ML-r2SCAN meta-GGA predicts that Al₆Na₈HSi₆O₂₆Br (P1) has a pressure derivative of the band gap of 57 meV/GPa.
ML-r2SCAN+U gives CrAs₂O₆ (C2/m) a pressure derivative of the band gap of -10 meV/GPa.
ML-r2SCAN+rVV10 gives NbGaCl₈ (Cmcm) a pressure derivative of the band gap of -71 meV/GPa.
ML-r2SCAN meta-GGA gives ZrDy₂S₅ (Pnma) (remark: 4f levels left out) a pressure derivative of the band gap of -16 meV/GPa.
ML-r2SCAN+rVV10 predicts that Ag3VS2Se2 (Cmm2) has a pressure derivative of the band gap of 25 meV/GPa.
ML-r2SCAN+rVV10 gives BSe (C2/m) a pressure derivative of the band gap of -173 meV/GPa.
ML-r2SCAN meta-GGA gives YTiSbO6 (P312) a pressure derivative of the band gap of 14 meV/GPa.
ML-r2SCAN+U predicts that Cr₃GaFe₂O₈ (R3̄m) has a pressure derivative of the band gap of -2 meV/GPa.
ML-r2SCAN+rVV10 gives NiK₂S₂ (Immm) a pressure derivative of the band gap of 8 meV/GPa.
ML-r2SCAN+U predicts that Ni₄MgO₈ (R3̄m) has a pressure derivative of the band gap of -24 meV/GPa.
ML-r2SCAN meta-GGA gives TaLa₃O₇ (C222₁) a pressure derivative of the band gap of -1 meV/GPa.
ML-r2SCAN meta-GGA gives Cu8WMo3Te16 (P-4m2) a pressure derivative of the band gap of -44 meV/GPa.
ML-r2SCAN meta-GGA gives Zn₄RbAs₃ (P4/mmm) a pressure derivative of the band gap of -6 meV/GPa.
ML-r2SCAN+U gives CrHfSbO6 (P-31c) a pressure derivative of the band gap of 16 meV/GPa.
ML-r2SCAN meta-GGA predicts that RuCuF₆ (R3̄m) has a pressure derivative of the band gap of -8 meV/GPa.
ML-r2SCAN+U gives Fe7TiO12 (P-3) a pressure derivative of the band gap of -7 meV/GPa.